Surrogate-model predictions for known or invented materials.

| crystal | symmetry | system | method | specific-heat-weighted anharmonic phonon linewidth in percent of frequency |
|---|---|---|---|---|
| FeHfS3 | R-3 | for T = 300 K | ML-r²SCAN+U | 3.80 |